# Learned estimates of DFT results for real and hypothetical materials (not calculations)

We ran ML-r²SCAN+U shifted to the HSE06 gap on Mg4W2O9 [C2/c] and found that its refractive index n (λ → ∞) is 2.08.